At the ML-r2SCAN+rVV10 level, (HfO₂)₀.₇₇(ZrO₂)₀.₁₆(Sc₂O₃)₀.₀₄₈(Y₂O₃)₀.₀₂₁ glass (remark: a learned potential made the glass) shows a ρ of 8.32 g/cm3.

According to ML-r2SCAN+rVV10, triclinic Rb₃NaSn₂Br₁₀F₂ (space group P-1) has an electron effective mass m* of 0.63 m_0.

At the ML-r²SCAN level, the (0001) surface of LiCuAs (space group P-6m2) shows a γ_surf of 0.51 J m-2.

According to ML-r²SCAN, orthorhombic Hf₂Co₂Si (space group Pnma) has a predicted electronic band gap of 0.00 eV.